Values estimated by a neural network for real and hypothetical materials.

When a (10-10)-oriented surface of Ta10Pb6Si in No. 162 is calculated with ML-r2SCAN meta-GGA, the electron work function is 4.3 eV.

We ran ML-r2SCAN meta-GGA on a dilute solid solution of rhodium in Sn in No. 141 and found that its solution enthalpy referenced to the pure solute element is -0.4 eV.

We ran ML-HSE06 hybrid DFT on ordered Al0.5Ga0.5AgO2 in No. 61 and found that its estimated energy gap is 2.3 eV.

When SrHf0.75Ti0.25O3/K0.5Ag0.5Ta0.5Nb0.5O3 on KTaO3(001) is calculated with an ML model of a dielectric-dependent hybrid with spin–orbit coupling (remark: this method failed a lab check), the valence band offset E_v(SrHf0.75Ti0.25O3) − E_v(K0.5Ag0.5Ta0.5Nb0.5O3) is -0.5 eV.

We ran ML-r2SCAN meta-GGA on a (0001)-oriented surface of MgTcC2 in No. 194 and found that its electron work function is 3.1 eV.

When a (105)-oriented surface of Ba4In12Bi3As3 in No. 139 is calculated with an ML model of the study of adsorption in HSE06 (starting from r2SCAN+rVV10's structures), the E_ads(H) from HSE06 is 0.0 eV.

When a single Be ↔ Ge site swap in ordered BeGe0.4Si0.6N2 in No. 4 (charge: 0) is calculated with ML-r2SCAN meta-GGA, the energy cost of swapping two nearby atoms is 1.0 eV.

We ran ML-r2SCAN meta-GGA on NaY8Sc8Si2S15 in No. 164 and found that its estimated energy gap is 0.0 eV.

When a B2 NdCd(100) contact on orthorhombic Y3GaO6(110) is calculated with ML-r2SCAN+rVV10 with HSE06 band edges (remark: this method failed a lab check; 4f levels left out), the n-SBH is 0.9 eV.

When a (132)-oriented surface of Zn2ZrGeAs4 in No. 82 is calculated with ML-r2SCAN meta-GGA, the specific surface energy is 0.7 J m-2.

We ran ML-r2SCAN+rVV10 on glassy ZrAlYOxNy (Zr:Al:Y = 40:32:28, O:N = 90:10) (remark: a learned potential made the glass) and found that its E_form is -3.4 eV atom⁻¹.

We ran ML-r2SCAN meta-GGA on TiTa5B12 in P6/mmm and found that its bulk modulus B is 308 GPa.